Predictions of a model fitted to DFT for real and hypothetical materials

When (NO2)8PaSb7F48 (space group Immm) is calculated with ML-r2SCAN meta-GGA, the high-frequency relative permittivity is 2.04.

We ran ML-r2SCAN meta-GGA on Ag2CdSiTe3S (space group Cm) and found that its electronic contribution to the dielectric constant from r2SCAN is 8.4.

We ran ML-HSEsol on Tl3NbSe4 (space group I-43m) and found that its high-frequency relative permittivity is 7.43.

When CaLu2O4 (space group Pnma) is calculated with ML-r2SCAN0, the high-frequency relative permittivity is 3.58.